amorphous Ge19As12Se45Te24 / ML-r2SCAN+D3 (remark: a learned potential made the glass) / estimated bandgap without tail states: 1.40 eV
amorphous Si16Ga18Se58Te8 / ML-r2SCAN+D3 (remark: a learned potential made the glass) / estimated bandgap without tail states: 1.80 eV
amorphous Al50Si45Y5 oxynitride with 20% N / ML-r2SCAN (remark: a learned potential made the glass) / estimated electronic band gap taking tail states into account: 3.62 eV
glassy Si25.1Ta5.3Mg5O56.9N7.8 / ML-r2SCAN (remark: a learned potential made the glass) / estimated electronic band gap taking tail states into account: 3.12 eV
amorphous Si59Al29Y7Ti5 oxynitride with 19% N / ML-r2SCAN (remark: a learned potential made the glass) / estimated electronic band gap taking tail states into account: 2.74 eV
amorphous As42La23Te21Ga14 / ML-HSE06 (remark: a learned potential made the glass) / estimated bandgap without tail states: 2.06 eV
amorphous Si76Pt15Ta9 oxide / ML-HSE06 (remark: a learned potential made the glass) / estimated electronic band gap taking tail states into account: 5.04 eV
amorphous Si38La31Sc23Ta8 oxide / ML-HSE06 (remark: a learned potential made the glass) / estimated electronic band gap taking tail states into account: 5.55 eV
amorphous La38Si33Al29 oxide / ML-HSE06 (remark: a learned potential made the glass) / estimated electronic band gap taking tail states into account: 5.58 eV
amorphous Ga50S45Se5 / ML-HSE06 (remark: a learned potential made the glass) / estimated bandgap without tail states: 2.88 eV
amorphous Ge23S30Ga7Se40 / ML-r2SCAN+D3 (remark: a learned potential made the glass) / estimated bandgap without tail states: 1.85 eV
glassy Ti26Te8.7O57.5N7.8 / ML-r2SCAN (remark: a learned potential made the glass) / estimated electronic band gap taking tail states into account: 2.15 eV